Output of a DFT surrogate for real and hypothetical materials (not calculations)

Calculations on a film of Mn3Ba on zirconia with ML-r2SCAN (remark: a learned potential made the glass) yield an unrelaxed W_sep of 2.27 J m-2.

Calculations on crystalline TiZrC2 on amorphous SiO2 with ML-r2SCAN (remark: a learned potential made the glass) yield an unrelaxed W_sep of 0.98 J m-2.